Machine-learning estimates, not calculations

Crystal; System; Theory; Stabilization energy of the pair in Ni_Mg(+1) + Zn_Mg(+1) → Ni_Mg–Zn_Mg(+2) [eV]
rock-salt MgO; Ni substituting for Mg immediately neighbouring Zn at a site normally held by Mg; ML-estimated HSE06; -0.11